compound; symmetry; functional; predicted band gap Eg [eV]
Ba2 Mo2 N4 Sn1; #63; ML-HSE06; 0.00
As3 Ca2 In4 P1; #146; ML-GW (G0W0@r2SCAN); 1.03
Hf1 Hg2 Te4; #65; ML-GW (G0W0@HSE06); 0.87
Ba2 In2 Se5 Te2 Zn1; #36; ML-HSE06; 1.04
BaSr2OsO6(O2); P2/m; ML-HSE06; 1.13
K2MgTe2; Cm; ML-HSE06; 2.91
ZrMo3O8; P3m1; ML-HSE06; 1.92
Sr7Cu7Si2N12; P21; ML-HSE06; 0.86